Surrogate-model predictions

Within ML-HSE06, W substituting for Hf paired with an extra, interstitial Cu atom in polar orthorhombic HfO2 (remark: shallow levels aren't counted) is found to have a thermodynamic charge transition level (+4/+3) from the valence band of 1.76 eV.